Estimates for ideal, clean interfaces

| Formula | Functional | Remark | Work of separation [J/m²] |
|---|---|---|---|
| P-6m2 WC(10-10) on P63/mmc BaAgP(10-10) | ML-r2SCAN+rVV10 | this method failed a lab check: work of separation | 1.22 |
| P63/mmc Nd(0001) on Cmcm Nb2B3(010) | ML-r2SCAN+rVV10 | - | 3.04 |
| Cr (110) deposited on B-terminated aluminium diboride-type MgB₂ (101̄4) | ML-r2SCAN+rVV10 | this method has passed no lab check, and failed one on pairs that react | 3.03 |
| P-6m2 WC(10-10) on P42/nmc Zn3P2(001) | ML-r2SCAN+rVV10 | this method failed a lab check: work of separation | 1.71 |
| La₂Sn₂O₇ (100) (Fd3̄m)/LiBr (100) (Fm3̄m) junction | ML-r2SCAN+rVV10 | - | 0.58 |
| TaS₂ (0001) (P6₃/mmc)/GaSe (0001) (P6̄m2) junction | ML-r2SCAN+rVV10 | this method failed a lab check: work of separation | 0.3 |
| CuAu (101) deposited on orthorhombic perovskite-type YAlO₃ (010) | ML-r2SCAN+rVV10 | this method failed a lab check: a work of adhesion's change between two substrates | 1.64 |
| ScF₃ (100) (Pm3̄m)/Ba₂ZrO₄ (001) (I4/mmm) junction | ML-r2SCAN+rVV10 | - | 1.46 |
| Pnma NiSi(001) on P4/nmm ZrS(001) | ML-r2SCAN+rVV10 | - | 1.19 |
| LaZn (110) (Pm3̄m)/RbLuO₂ (101̄4) (R3̄m) junction | ML-r2SCAN+rVV10 | this method failed a lab check: work of separation | 0.87 |
| P-6m2 WN(10-10) on P-3m1 Mg3Sb2(10-11) | ML-r2SCAN+rVV10 | this method failed a lab check: work of separation | 0.72 |
| Bi₂Sn₂O₇ (110) (Fd3̄m)/BaF₂ (110) (Fm3̄m) junction | ML-r2SCAN+rVV10 | - | 0.56 |
| MgB₂ (101̄0) (P6/mmm)/SrZn₂P₂ (0001) (P3̄m1) junction | ML-r2SCAN+rVV10 | this method failed a lab check: work of separation | 1.88 |
| Yb (100) (Fm3̄m)/AlGaN₂ (100) (Pmc2₁) [wurtzite (11-20)] junction | ML-r2SCAN+rVV10 | this method failed a lab check: work of separation | 2.2 |
| R-3m CdCN2(01-12) on P63mc ZnO(11-20) | ML-r2SCAN+rVV10 | - | 0.75 |
| Zr₃Si (100) (P4₂/n)/LaMg₃ (110) (Fm3̄m) junction | ML-r2SCAN+rVV10 | - | 2.3 |